{"formula": "Ba9 Mn4 Sr3 Te16", "sg": "Amm2", "xc": "ML-r2SCAN+rVV10", "hole mass [m_e]": 2.74}
{"formula": "ZrNbWN5", "sg": "Pbca", "xc": "ML-r²SCAN", "mean linear thermal expansion at 300 K [ppm/K]": 4.5}
{"formula": "In4 Pd3 Pt1", "sg": "Im-3m", "case": "(1 0 0) surface plane", "xc": "ML-r²SCAN", "surface energy [J/m²]": 1.19}
{"formula": "B2 Ga3 N12 Ti20", "sg": "I4/mmm", "xc": "ML-GGA-PBEsol", "formation energy [eV per atom]": -1.52}